Machine-learning estimates for known or invented materials.

ML-r²SCAN, quasi-harmonic to first order gives MoAl2Ge [Cmcm] a direction-averaged linear expansion coefficient α_L(300 K) computed with the r2SCAN functional of 9.7 ppm/°C.